Within ML-DFT-r2SCAN, MgCuZn3 [P21/m] is found to have a bare Drude plasma energy of 6.61 eV.
CaIrSiGa [Pmmn, #59] was studied in ML-DFT-r2SCAN, where its bare Drude plasma energy equals 4.31 eV.
Within ML-DFT-r2SCAN, MnRh5Au2 [I4/mmm, #139] is found to have a bare Drude plasma energy of 4.68 eV.
In5Pd2Pt [Pbam, #55] was studied in ML-DFT-r2SCAN, where its bare Drude plasma energy equals 5.64 eV.
EuMg2Mn12Si7 [I-43m] was studied in ML-DFT-r2SCAN, where its bare Drude plasma energy equals 1.46 eV.
Sr6Mn6Zn18Cu2Ni3Rh3 [R-3m, #166] was studied in ML-DFT-r2SCAN, where its bare Drude plasma energy equals 2.46 eV.
LaPt2Al2 [I4/mmm, #139] was studied in ML-DFT-r2SCAN, where its bare Drude plasma energy equals 5.62 eV.
AgMnSe2 [P-3m1, #164] was studied in ML-DFT-r2SCAN, where its bare Drude plasma energy equals 2.94 eV.